potassium tetraiodozincate (K2ZnI4) (P21) / ML-r2SCAN+SOC / valence spin splitting 0.8 meV
Rb2ReBr2Cl4 (I4/mmm) / ML-r2SCAN+rVV10 shifted to the HSE06 gap / onset of direct absorption at 10 per μm 3.4 eV
ErCd2 (P6/mmm) / ML-r²SCAN / elastic constant (C33) 74 GPa
Lu(OH)2F (P21/m) / ML-r2SCAN+rVV10 and r2SCAN / hole Frohlich coupling 5
LaMg4FeCu6Ag2Rh2 (P-43m) / ML-r²SCAN / absorption of a small sphere in water (400 to 700 nm) 19 μm²/μm³
Y2MgPt2In3 (Cmmm) / ML-r²SCAN / resistivity times mean free path along worst axis 27 ×10⁻¹⁶ Ω m²
AlTi2NbN4 (P63/mmc) / ML-GGA-PBEsol / Young's modulus 459 GPa
SrCaAl7Zn4GaN12 (P4/m) / ML-DD-r2SCANH with spin-orbit coupling / excess of the least direct gap over the band gap by DD-r2SCANH 0.04 eV